Estimated by a model fitted to DFT

ML-estimated r2SCAN+rVV10 predicts that Pm-3m HfIr3(110) on Cmcm TiSi2(021) has a work of separation of 5.5 J/m².

ML-estimated r2SCAN+rVV10 predicts that I4/mmm TiH2(101) on Fm-3m TiN(100) has a work of separation of 1.45 J/m².